At the ML-DFT (r2SCAN) level, tetragonal nickel gallium antimonide Ni₄Ga₃Sb (P4/mmm) shows a unscreened plasma energy of free electrons of 5.86 eV. According to ML-DFT (r2SCAN), monoclinic tantalum boride TaB₃ (C2/c) has a unscreened plasma energy of free electrons of 5.71 eV. According to ML-DFT (r2SCAN), rhombohedral La₂CoCuAu intermetallic (R3m) has a unscreened plasma energy of free electrons of 3.20 eV. At the ML-DFT (r2SCAN) level, LaYRuPd (Amm2) shows a unscreened plasma energy of free electrons of 2.53 eV. At the ML-DFT (r2SCAN) level, orthorhombic Y₅In intermetallic (Ama2) shows a unscreened plasma energy of free electrons of 1.74 eV. At the ML-r2SCAN+rVV10 level, P3Sb (P4/mmm) shows a unscreened plasma energy of free electrons of 4.12 eV. According to ML-DFT (r2SCAN), tetragonal Sc₇NbGa₁₀Ag₃ intermetallic (P4/m) has a unscreened plasma energy of free electrons of 2.69 eV. According to ML-DFT (r2SCAN), monoclinic Co₈Si₇C (Cm) has a unscreened plasma energy of free electrons of 2.64 eV. At the ML-DFT (r2SCAN) level, tetragonal LaPd₂Be₂ intermetallic (P4/nmm) shows a unscreened plasma energy of free electrons of 4.38 eV. At the ML-DFT (r2SCAN) level, tetragonal Cd₂Ni₂AsP (P4mm) shows a unscreened plasma energy of free electrons of 4.32 eV. At the ML-DFT (r2SCAN) level, orthorhombic niobium aluminum arsenide NbAlAs (Pnma) shows a unscreened plasma energy of free electrons of 3.35 eV. At the ML-DFT (r2SCAN) level, orthorhombic Ba₂Pd₄In₅ intermetallic (Fmmm) shows a unscreened plasma energy of free electrons of 3.82 eV.